Surrogate-model predictions

Compound & Method & Work of separation [J/m²] \\
\hline
α-Ti$_{3}$AlC$_{2}$ (0001) deposited on body-centered cubic K (100) & ML-estimated r2SCAN+rVV10 & 0.88 \\
hexagonal MoC (10-10) deposited on orthorhombic Nb$_{2}$B$_{3}$ (010) & ML-estimated r2SCAN+rVV10 & 5.17 \\